Zn0.625Mg0.375S0.6875Te0.3125/Al0.375Ga0.625As on ZnTe(001) / ML-HSE06 + SOC (remark: this method failed a lab check) / electron barrier from the first layer into the second -0.3 eV
orthorhombic BaH2(001) on top of tetragonal SrZnF4(001) / ML-r2SCAN+rVV10 with HSE06 band edges / valence offset (film less substrate) 4.3 eV
I4/mmm Ba2HfS4(001) on P3121 Te(10-10) / ML-r2SCAN+rVV10 with HSE06 band edges / valence offset (film less substrate) -1.0 eV
glassy Si24.9La8.3Y3Ti1.5O47.3N14.9 / an ML model of a learned potential / density 3.8 g/cm³
Al0.1875Ga0.8125P/GaAs0.5625P0.4375 heterostructure, coherently strained to (001)-oriented AlP / ML-HSE06 + SOC (remark: this method failed a lab check) / hole barrier from the first layer into the second -0.5 eV
single-layer WSe2 supported on Y(0001) / ML-r2SCAN+rVV10 with HSE06 band edges (remark: this method failed a lab check) / electron barrier 0.7 eV
Mg2Sc5Ga8Rh2 in C2/m, no. 12 / ML-DFT-r2SCAN / plasma frequency 2.8 eV
NbRh on N-terminated diamond(001) / ML-r2SCAN with HSE06 band edges (remark: this method failed a lab check) / electron barrier 3.4 eV